Neural-network predictions for possibly hypothetical materials (not calculations):

| formula | symmetry | functional | predicted band gap with SOC [eV] |
|---|---|---|---|
| Ba3GeBr2 | P63/m | ML-r2SCAN+rVV10 | 0.39 |